compound & space group & system & method & remark & result \\
\hline
NiFe3 & P4/mmm & Ni and Fe on each other's sites, charge: 0 & ML-r²SCAN & - & site-exchange energy for two neighboring atoms -0.09 eV \\
CaF2 & Pnma, #62 & H_i center, in the growth limit that most favours this defect & ML-r2SCAN with HSE06 band edges & further charges may be stable & formation energy (E_F = E_g/2) 2.07 eV \\